Estimated by a model fitted to DFT

compound & case & theory & remark & position of the +2/0 level above the VBM [eV] \\
\hline
monoclinic HfO2 & nickel on the hafnium site next to a C_i interstitial & ML-estimated HSE06 & shallow levels aren't counted & 3.26 \\